Surrogate-model predictions

## baddeleyite-type HfO2, Cr–vacancy defect pair (Cr_i–V_Hf)
ML-HSE06 results
association energy (positive if bound) for Fermi energy at the conduction band edge: 0.78 eV